Calculated results with some random noise added

crystal	symmetry	system	method	remark	result
α-quartz silica	-	Mg-S pair (MgSi–SO)	approximate HSE06	Mg_Si–S_O(+3) has rearranged away from the named sites; Mg_Si–S_O(+3) may not be converged; the host may rearrange around Mg_Si–S_O(+3); the host may rearrange around Mg_Si(+1); a lower state of Mg_Si(+1) may be missing; S_O(+2) may not be converged; the host may rearrange around S_O(+2)	Eb ((Mg(Si)-S(O))³⁺ formed from Mg(Si)⁺ + S(O)²⁺, energy released on pairing) 6.99 eV
monoclinic zirconia	-	C-Mg pair (CO–MgZr)	approximate HSE06	-	Eb (neutral pair from neutral constituents, energy released on pairing) 4.2 eV
ferroelectric orthorhombic hafnium oxide	-	Al-Si pair (AlHf–SiHf)	approximate HSE06	the host may rearrange around Al_Hf–Si_Hf(+1); the host may rearrange around Al_Hf–Si_Hf(+2)	(+/2+) defect level above the top of the valence band 0.78 eV
wurtzite GaN	P63mc	P on N's site next to Sn on Ga's site	approximate HSE06	-	Eb (Fermi energy at the conduction band edge, energy released on pairing) 0.09 eV
diamond cubic Si	Fd-3m	Pt on Si's site	approximate HSE06	-	(+/2+) defect level below the bottom of the conduction band 1.19 eV